Machine-learning estimates, not calculations

Q: What does ML-predicted r²SCAN+rVV10 give for BaHI (001) [P4/nmm] on top of PbSe (100) [Fm-3m]?
A: The work of separation is 0.2 J/m².